In place of calculations or measurements, all entries below give a machine-learned model's estimate of what the named method would yield. Some random noise has been added.

For the dopant segregation energy for C at a site normally held by Si at the junction of Ni5Ga3 and Si(111) (remark: an idealized interface), the estimated r2SCAN value is 0.1 eV.
The estimated r2SCAN data give the solute segregation energy (energy with the dopant at its preferred interface site less that with it in the semiconductor) for substitutional C at the interface of Y on Ge(111) (remark: an idealized interface) as -0.7 eV.
The estimated r2SCAN functional places the segregation energy per dopant atom for an interface between Mo and SiGe(001) containing one B atom in place of a host Si atom (remark: an idealized interface) at about -1.2 eV.
With exchange and correlation described by estimated r2SCAN, the segregation energy per dopant atom for an extra Hf atom between lattice sites at the amorphous Y2Zr2O7/Si3Ge(001) interface (remark: an idealized interface; a learned potential made the glass) is -2.40 eV.
For the Ge-on-Si substitution in the interfacial region of Ca/Si(110) (remark: an idealized interface), the segregation energy (best interface site versus semiconductor bulk, negative values favour pile-up) expected from estimated r2SCAN is about -0.45 eV.
The predicted interface segregation energy (lowest-energy interface site minus semiconductor bulk site) for V3Ge on Si(001) with the Ga-on-Si substitution at the interface (remark: an idealized interface), using estimated r2SCAN, is -0.4 eV.
The estimated r2SCAN dopant segregation energy (positive if the dopant prefers the semiconductor interior to every interface site) for Al at a site normally held by Si located at the Si(110)/Cr3Ga boundary (remark: an idealized interface) is -1.72 eV.
